PtZn (space group Pm-3m) by ML-r2SCAN meta-GGA => mean linear CTE at room temperature 12.5 ppm/°C
Na5AgCl6 (space group P63/mmc, #194), 300 K by ML-r2SCAN meta-GGA => κ_L (isotopically pure) 0.89 W/(m K)
Ni6SiO8 (space group Fm-3m), at 300 K by ML-r2SCAN meta-GGA => κ_L (isotopically pure) 16.9 W/(m K)
InY7N8 (space group Cm, #8) by ML-r2SCAN meta-GGA => mean linear CTE at room temperature 8.2 ppm/°C
CsCuAl2S4 (space group P3, #143) by ML-r2SCAN meta-GGA => average lattice thermal conductivity κ_L at room temperature without isotope scattering (Boltzmann transport equation, r2SCAN) 1.52 W/(m K)
Y3ScSi3 (space group R3c), Y and Si on each other's sites, charge: 0 by ML-r2SCAN meta-GGA => formation energy of a pair of neighbouring anti-site defects 4.69 eV
YRhGe (space group Pnma), (101) surface by ML-r2SCAN meta-GGA => r2SCAN E_ad(H2O) -1.01 eV
SrRh4Ge3 (space group P4/mmm) by ML-r2SCAN+rVV10 => G-modulus 61 GPa
Rh2AlCu (space group Fm-3m, #225) by ML-r2SCAN meta-GGA => G-modulus 87 GPa
(10-10) MgAl5InO2 surface (space group P6, #168) by ML-r2SCAN meta-GGA => vacuum work function 3.84 eV
ScSbO4 (space group Cmmm, #65) by ML-r2SCAN meta-GGA (remark: without LO-TO splitting) => top zone-centre optical mode 768 cm⁻¹
(10-3) Zn8Ba8BiSe7S8 surface (space group Cm, #8) by ML-r2SCAN meta-GGA => surface energy γ 0.48 J/m²
Sc2TiRh4Al (space group I4/mmm, #139) by ML-r2SCAN meta-GGA => formation energy per atom -1.04 eV atom⁻¹
a-(SiO2)0.646(Bi2O3)0.266(TeO2)0.089 by ML-r2SCAN with HSE06's shift (remark: a learned potential made the glass; this method failed a lab check) => predicted Tauc gap energy E_T 4.13 eV
KNaHfCl6 (space group I41, #80) by ML-r2SCAN+rVV10 => hole eff. mass 8.9 m_e
Li2PbSiTe4 (space group P422, #89) by ML-HSE06 hybrid DFT => predicted bandgap 1.49 eV
AlAs/In0.125Al0.75Ga0.125P0.8125Sb0.1875 heterojunction on GaAs(001) by ML-HSE06+SOC (remark: this method failed a lab check) => VBO (AlAs relative to In0.125Al0.75Ga0.125P0.8125Sb0.1875) -0.18 eV
K2SeO3 (space group P-3, #147), neutral vacancy on the Se sublattice (V_{Se}), Se-rich growth conditions by ML-r2SCAN meta-GGA => defect formation energy 4.34 eV
CaSnO3/NaTaxSb1−xO3 (x = 0.5) heterojunction on SrTiO3(001) by an ML model of a dielectric-dependent hybrid+SOC (remark: this method failed a lab check) => CBO (NaTa0.5Sb0.5O3 relative to CaSnO3) 0.24 eV
Sc2Ru4SnS (space group P4/mmm), (101) surface by ML-r2SCAN meta-GGA => vacuum work function 3.79 eV
a-Sr0.68Ge0.28Ti0.04O0.745N0.384 by ML-HSE06 hybrid DFT (remark: a learned potential made the glass) => predicted electronic gap counting tail states 2.87 eV
NaCl(100)/KH(100) heterostructure by ML-r2SCAN+rVV10 with HSE06 band edges => VBO (NaCl relative to KH) -2.28 eV
(101) Hf2Pd2In surface (space group P42/mnm, #136) by ML-r2SCAN meta-GGA => vacuum work function 4.10 eV
CaGa2As2(20-25)/rhombohedral Al2O3(0001) heterostructure by ML-r2SCAN+rVV10 with HSE06 band edges => VBO (CaGa2As2 relative to Al2O3) 5.26 eV